- Sr2Ca2Sb2O [I4/mmm, no. 139]: ML-r2SCAN + spin-orbit coupling valence-band linear Rashba/Dresselhaus spin-splitting coefficient 0.0000 eV Å
- Cu3CrO6 [R-3, no. 148]: ML-r2SCAN+U maximum magnetic moment on an individual atom 1.40 μB
- Tm3BeCrS7 [P63]: ML-r2SCAN and HSE06 maximum k_t² 3.47 %
- CaY3Ru4Pb3O15 [P4mm, no. 99]: ML-r²SCAN reflectivity at the bottom of the spectral dip 19.0 %
- BaAg2HfS4 [I222, no. 23]: ML-HSE06 refractive index 2.37
- YMg14In28Pd9 [Pnma, no. 62]: ML-r²SCAN interband part of Im ε(ω) at a photon energy of 2 eV 24.9
- La3CuO5 [R3m]: ML-r²SCAN highest phonon frequency ω_max 641 cm-1
- MgBe2S3 [Cc], Pd on Mg's site: ML-r2SCAN, against HSE06's band edges depth of the defect's deepest level from the nearer band edge 1.64 eV
- Mg3Bi2S [P-3m1, no. 164]: ML-r2SCAN+rVV10 plasma frequency along the direction where it is lowest 0.76 eV
- Li3CuS2 [Ibam, no. 72], (110) surface plane: ML-r²SCAN estimated forbidden gap width at the crystal surface 2.38 eV
- Y4Mg9PdPtRh5 [Pmm2, no. 25]: ML-r²SCAN max. plasma freq. 4.07 eV
- LiZnPS4 [Cc, no. 9], V_S^{0} defect: ML-r2SCAN+U vacancy-induced change in total magnetic moment -0.002 μB
- ZrTa4 [I4/m]: ML-r²SCAN solar absorptance of an opaque sample 31.9 %
- V2CuB2 [Cmmm, no. 65]: ML-r²SCAN reflectivity at the bottom of the spectral dip 46.0 %
- AgIn2PS2 [I-4m2, no. 119], (116) surface plane, from the bulk band edges: ML-r2SCAN+rVV10 E_vac − E_CBM 4.91 eV
- Mg7CdSi4Ge4As16 [Pna21, no. 33]: ML-r2SCAN+rVV10 shifted to the HSE06 gap energy at which direct absorption first reaches 1 per micrometre 1.94 eV